Machine-learning estimates, not calculations

According to ML-hybrid DFT (HSE06), C on N's site next to La on Ga's site in wurtzite GaN (P63mc) has an E_bind (positive means attraction) for neutral pair from neutral constituents of 0.41 eV. At the ML-hybrid DFT (HSE06) level, interstitial Li next to interstitial Mn in HfZrO4 (Pc) (an ordered alloy) shows an E_bind (positive means attraction) for Li_i^• + Mn_i^••••• -> (Li_i-Mn_i)^•••••• of -0.44 eV. According to estimated hybrid DFT (HSE06), a calcium substitutional on hafnium neighboring chromium at an interstitial site in baddeleyite-type HfO2 has an E_bind (positive means attraction) for neutral pair from neutral constituents of 5.62 eV. According to estimated hybrid DFT (HSE06), an indium substitutional on silicon neighboring a phosphorus substitutional on germanium in zinc-blende Si0.5Ge0.5 (F-43m) (an ordered alloy) has an E_bind (positive means attraction) for In_Si′ + P_Ge^• -> (In_Si-P_Ge)^× of 0.78 eV. According to ML-predicted hybrid DFT (HSE06), a fluorine substitutional on oxygen neighboring a sulfur substitutional on oxygen in alpha-quartz SiO2 (P3221) has an E_bind (positive means attraction) for p-type limit, EF = Ev of -0.52 eV. According to ML-estimated hybrid DFT (HSE06), gallium on the arsenic site neighboring a lanthanum substitutional on gallium in zinc-blende GaAs (F-43m) has an E_bind (positive means attraction) for Ga_As^× + La_Ga^× -> (Ga_As-La_Ga)^× of 0.45 eV. According to ML-estimated hybrid DFT (HSE06), a hafnium substitutional on gallium neighboring a phosphorus substitutional on oxygen in beta-Ga2O3 (C2/m) has an E_bind (positive means attraction) for Hf_Ga^• + P_O′ -> (Hf_Ga-P_O)^× of 0.08 eV. At the estimated hybrid DFT (HSE06) level, F on C's site next to interstitial vanadium (V, which isn't a vacancy) in 4H-SiC (P63mc) shows an E_bind (positive means attraction) for p-type limit, EF = Ev of -2.36 eV. At the ML-predicted hybrid DFT (HSE06) level, a calcium substitutional on strontium neighboring a magnesium substitutional on titanium in tetragonal SrTiO3 (I4/mcm) shows an E_bind (positive means attraction) for Ca_Sr^× + Mg_Ti′′ -> (Ca_Sr-Mg_Ti)′′ of -0.12 eV. According to surrogate hybrid DFT (HSE06), a carbon substitutional on aluminum neighboring an yttrium substitutional on aluminum in wurtzite AlN has an E_bind (positive means attraction) for C_Al′′′ + Y_Al^× + e⁻ -> (C_Al-Y_Al)′′′′ of 1.09 eV. According to ML-hybrid DFT (HSE06), a potassium substitutional on zinc neighboring a magnesium substitutional on zinc in wurtzite ZnO (P63mc) has an E_bind (positive means attraction) for K_Zn^• + Mg_Zn^× -> (K_Zn-Mg_Zn)^• of 0.16 eV. At the ML-hybrid DFT (HSE06) level, La on Zn's site next to interstitial vanadium (V, which isn't a vacancy) in InGaZnO4 (P2/m) (an ordered alloy) shows an E_bind (positive means attraction) for neutral pair from neutral constituents of 0.25 eV. At the ML-predicted hybrid DFT (HSE06) level, a gallium substitutional on oxygen neighboring a zinc substitutional on aluminum in corundum (Al2O3) shows an E_bind (positive means attraction) for Ga_O^••• + Zn_Al′ -> (Ga_O-Zn_Al)^•• of 2.25 eV. At the surrogate hybrid DFT (HSE06) level, sodium at an interstitial site neighboring oxygen at an interstitial site in diamond cubic Si shows an E_bind (positive means attraction) for Na_i^• + O_i^× -> (Na_i-O_i)^• of 0.35 eV. According to estimated hybrid DFT (HSE06), P on O's site next to interstitial Fe in monoclinic ZrO2 (P21/c) has an E_bind (positive means attraction) for neutral pair from neutral constituents of 2.17 eV. At the ML-estimated hybrid DFT (HSE06) level, La on Mo's site next to Nb on Mo's site in 2H-MoS2 (P63/mmc) shows an E_bind (positive means attraction) for La_Mo^× + Nb_Mo′ -> (La_Mo-Nb_Mo)′ of 0.12 eV.